# Predictions of a model fitted to DFT for real and hypothetical materials (not calculations)

ML-DFT-HSE06 run on ScAsS3 [Pnma], substitutional Ni impurity at the Sc site (remark: further charges may be stable) finished: (0/-) CTL above the VBM = 0.64 eV
ML-r2SCAN+rVV10 run on amorphous Al87Zr8Hf5 oxide (remark: a learned potential made the glass) finished: Young modulus = 160 GPa